These calculated values have been blurred a little, so none is exact

Task: estimate the approximate HSE06 hybrid DFT result for the Cl_C-C_Si associate in 4H-silicon carbide (remark: C_Si–Cl_C(-1) can rearrange into a lower defect; C_Si–Cl_C can rearrange into a lower defect).
Answer: (0/-) charge transition level above the VBM 2.74 eV

Q: What does approximate HSE06 hybrid DFT give for Al on Ga's site next to Mg on Ga's site in wurtzite GaN (P63mc)?
A: The (0/-) charge transition level above the VBM is -0.27 eV.